hexagonal BaAlF10P [P-62m]
functional: ML-DFT (r2SCAN)
conduction-band effective mass: 0.63 m_0

trigonal HfDyN2I [P3m1]
functional: ML-DFT (r2SCAN)
conduction-band effective mass: 0.61 m_0

NaLiSn2N2 [Pmc21]
functional: ML-r2SCAN+rVV10
conduction-band effective mass: 0.44 m_0

La5MgV3ZnO15 [Cm]
functional: ML-r2SCAN+U
conduction-band effective mass: 5.5 m_0

orthorhombic LuKCs2As2 [Ibam]
functional: ML-r2SCAN+rVV10
conduction-band effective mass: 0.37 m_0

rhombohedral AuSr2P [R-3m]
functional: ML-r2SCAN+rVV10
conduction-band effective mass: 0.29 m_0

Li5AlSi2O8 [Pc]
functional: ML-r2SCAN+rVV10
conduction-band effective mass: 0.55 m_0

orthorhombic SrGe2O5 [Cmce]
functional: ML-DFT (r2SCAN)
conduction-band effective mass: 0.33 m_0

monoclinic W2LaBaON5 [Cm]
functional: ML-DFT (r2SCAN)
conduction-band effective mass: 0.70 m_0

triclinic C18H24N2O10Y2 [P-1]
functional: ML-r2SCAN+rVV10
conduction-band effective mass: 6.9 m_0

rhombohedral LuCa3NaO6 [R-3c]
functional: ML-r2SCAN+U
conduction-band effective mass: 2.15 m_0

monoclinic V2Rb4CBr7Cl4 [Cc]
functional: ML-r2SCAN+U
conduction-band effective mass: 11.5 m_0

Li2TcH2NO4 [I41/a]
functional: ML-r2SCAN+rVV10
conduction-band effective mass: 4.4 m_0

triclinic Pt2SrS3 [P-1]
functional: ML-DFT (r2SCAN)
conduction-band effective mass: 0.70 m_0

monoclinic Cu3CrP4O16 [Pm]
functional: ML-DFT (r2SCAN)
conduction-band effective mass: 3.0 m_0

Ca2BiSbO6 [P21/c]
functional: ML-DFT (r2SCAN)
conduction-band effective mass: 0.70 m_0

tetragonal LaRaO2I [I4mm]
functional: ML-r2SCAN+rVV10
conduction-band effective mass: 0.57 m_0

monoclinic TaNa3F8 [C2/c]
functional: ML-DFT (r2SCAN)
conduction-band effective mass: 21.9 m_0

Rb3KZn2F8 [C2/c]
functional: ML-DFT (r2SCAN)
conduction-band effective mass: 0.56 m_0

trigonal AgErP2Se6 [P-31c]
functional: ML-r2SCAN+rVV10
conduction-band effective mass: 1.34 m_0

Li4CuNi3(PO4)4 [Pm]
functional: ML-r2SCAN+U
conduction-band effective mass: 14.1 m_0

rhombohedral ZrLiRbS3 [R3m]
functional: ML-r2SCAN+rVV10
conduction-band effective mass: 0.83 m_0

Nd7Th4HS18 [Pmc21]
functional: ML-r2SCAN+rVV10
conduction-band effective mass: 0.76 m_0

monoclinic Mg4SiN4 [P21/c]
functional: ML-DFT (r2SCAN)
conduction-band effective mass: 0.31 m_0